Rough figures, taken from calculations and perturbed at random

approximate HSE06 predicts that C substituting for O immediately neighbouring interstitial Li in β-Ga2O3 has a position of the +1/-1 level above the VBM of 3.05 eV.

approximate HSE06 gives a magnesium atom occupying a silicon site next to a silicon vacancy in 4H-SiC (remark: Mg_Si–v_Si(0) can rearrange into a lower defect; Mg_Si–v_Si can rearrange into a lower defect) a ε(+1/0) − E_V of 0.25 eV.

approximate HSE06 gives one C atom in place of a host S atom and P on the S sublattice side by side in 2H-MoS2 (P63/mmc) (remark: C_S–P_S(-2) has its parts in two layers) a ε(-1/-2) above the valence band maximum of 1.16 eV.

approximate HSE06 gives W on Hf's site next to a vacancy of Hf in Hf0.5Zr0.5O2 in hafnia's polar orthorhombic form, with Hf and Zr in alternate (001) planes (remark: W_Hf–v_Hf(-5) may not be converged; some electrons of W_Hf–v_Hf(-7) may be the host's own; W_Hf–v_Hf(-7) may not be converged; W_Hf–v_Hf can rearrange into a lower defect; a level of W_Hf–v_Hf may be missing) a ε(-5/-7) referenced to the valence band edge of 5.39 eV.

approximate HSE06 predicts that a complex of Sc at a Hf site and interstitial Cu in monoclinic HfO2 has a 0/-2 thermodynamic level (from VBM) of 4.8 eV.

approximate HSE06 predicts that the Al_Zn substitutional defect with substitutional Sn on the Ga site as its nearest neighbour in crystalline InGaZnO4, with Ga and Zn ordered in rows (remark: at or just beyond a band edge in HSE06) has a transition level above valence band (+2/0) of 2.66 eV.

approximate HSE06 predicts that O vacancy in orthorhombic Si2N2O has a transition level above valence band (-1/-2) of 6.21 eV.

approximate HSE06 gives the Ge_Zr-F_i complex in monoclinic ZrO2 (remark: Ge_Zr–F_i(+2) can rearrange into a lower defect; Ge_Zr–F_i can rearrange into a lower defect; the host may rearrange around Ge_Zr–F_i(+2)) a position of the +2/0 level above the VBM of 0.05 eV.

approximate HSE06 predicts that Al on B's site next to a vacancy of N in bulk hexagonal BN has a +1/0 thermodynamic level (from VBM) of 2.47 eV.

approximate HSE06 gives C at a site normally held by Ga in the first coordination shell of one Sc atom in place of a host Ga atom in wurtzite GaN a transition level above valence band (+1/0) of 2.91 eV.

approximate HSE06 predicts that the Ge_C-Si_C complex in diamond has an energy of the +1/0 transition above the valence band top of 0.12 eV.

approximate HSE06 predicts that a vacant Si site and substitutional Sb on the Si site on neighbouring sites in silicon has a ε(+1/0) − E_V of 0.49 eV.

approximate HSE06 gives the F_O-F_O pair in α-Al2O3 a transition level above valence band (0/-2) of 7.85 eV.

approximate HSE06 gives a nearest-neighbor pair of interstitial F and Sn on the Si site in alpha-quartz SiO2 (remark: Sn_Si–F_i can rearrange into a lower defect) a transition level for 0/-1 relative to the VBM of 1.49 eV.

approximate HSE06 gives substitutional Zr on the Sc sublattice next to a missing Sc atom in cubic Sc2O3 (Ia-3) (remark: the host may rearrange around Zr_Sc–v_Sc(+1)) a (+1/-2) level measured from the valence band maximum of 1.27 eV.

approximate HSE06 predicts that Si on P's site in zinc-blende GaP has a ε(0/-1) referenced to the valence band edge of 0.15 eV.